{"compound": "BaBeCd3MnO6", "space_group": "P21", "method": "ML-r²SCAN", "G-modulus [GPa]": 32}
{"compound": "Ba2N2Y", "space_group": "R-3m", "method": "ML-r²SCAN", "G-modulus [GPa]": 11}
{"compound": "RbCuSiS3", "space_group": "C2/m", "method": "ML-r2SCAN+rVV10", "G-modulus [GPa]": 9}
{"compound": "LiMg2GaTe4", "space_group": "I-42m", "method": "ML-r²SCAN", "G-modulus [GPa]": 13}
{"compound": "B2BaO6Sn", "space_group": "R-3c", "method": "ML-PBEsol", "G-modulus [GPa]": 37}
{"compound": "AsCuV", "space_group": "P4/nmm", "method": "ML-r²SCAN", "G-modulus [GPa]": 57}
{"compound": "N2SSc4Sn", "space_group": "P-6m2", "method": "ML-PBEsol", "G-modulus [GPa]": 90}
{"compound": "ClF2Fe2LaO3", "space_group": "Cm", "method": "ML-r2SCAN+rVV10", "G-modulus [GPa]": 41}
{"compound": "KP2", "space_group": "Pna21", "method": "ML-r²SCAN", "G-modulus [GPa]": 10}
{"compound": "Cs2InGe2BBr10", "space_group": "P4/nmm", "method": "ML-r2SCAN+rVV10", "G-modulus [GPa]": 8}
{"compound": "Al5Hf2V3", "space_group": "C2/m", "method": "ML-r²SCAN", "G-modulus [GPa]": 82}
{"compound": "Ca2Rh2Al", "space_group": "C2/c", "method": "ML-r²SCAN", "G-modulus [GPa]": 32}
{"compound": "BaBe7O8", "space_group": "P31m", "method": "ML-r²SCAN", "G-modulus [GPa]": 121}
{"compound": "Hf2N3Ta2Te3W4", "space_group": "Pm", "method": "ML-r²SCAN", "G-modulus [GPa]": 57}
{"compound": "BaBiNb", "space_group": "I4/mmm", "method": "ML-r2SCAN+rVV10", "G-modulus [GPa]": 19}
{"compound": "Ni4Pt3Te4", "space_group": "P-43m", "method": "ML-r²SCAN", "G-modulus [GPa]": 32}
{"compound": "Ba3(BO3)Br3", "space_group": "P-1", "method": "ML-r2SCAN+rVV10", "G-modulus [GPa]": 14}
{"compound": "Ti4N3Cl2", "space_group": "P42/mcm", "method": "ML-LDA", "G-modulus [GPa]": 53}
{"compound": "Sr2AlCuO5", "space_group": "P-42m", "method": "ML-r²SCAN", "G-modulus [GPa]": 66}
{"compound": "Au2LaSi2Sr", "space_group": "P3", "method": "ML-r²SCAN", "G-modulus [GPa]": 37}
{"compound": "InOPS3", "space_group": "P21", "method": "ML-r²SCAN", "G-modulus [GPa]": 14}
{"compound": "CCoNTaTe2", "space_group": "P-421m", "method": "ML-r2SCAN+rVV10", "G-modulus [GPa]": 27}
{"compound": "Rh3Ru5", "space_group": "Pmm2", "method": "ML-r2SCAN+rVV10", "G-modulus [GPa]": 182}
{"compound": "BiCuNd", "space_group": "I-4m2", "method": "ML-r²SCAN", "G-modulus [GPa]": 37}
{"compound": "NiRe2", "space_group": "Fddd", "method": "ML-LDA", "G-modulus [GPa]": 153}
{"compound": "Sc2SeSi", "space_group": "P4/mmm", "method": "ML-r²SCAN", "G-modulus [GPa]": 53}
{"compound": "Ba23Se26", "space_group": "P4/mmm", "method": "ML-r²SCAN", "G-modulus [GPa]": 19}
{"compound": "Ba7Ca4Cu4LaO24", "space_group": "P-1", "method": "ML-r2SCAN+U", "G-modulus [GPa]": 44}
{"compound": "As21H8LiSr35", "space_group": "Pmn21", "method": "ML-r²SCAN", "G-modulus [GPa]": 25}
{"compound": "PPt7", "space_group": "Fm-3m", "method": "ML-r²SCAN", "G-modulus [GPa]": 36}
{"compound": "CuLaS2", "space_group": "Pnma", "method": "ML-r²SCAN", "G-modulus [GPa]": 28}
{"compound": "Tb4ScS7", "space_group": "C2/m", "method": "ML-r2SCAN+rVV10", "G-modulus [GPa]": 46}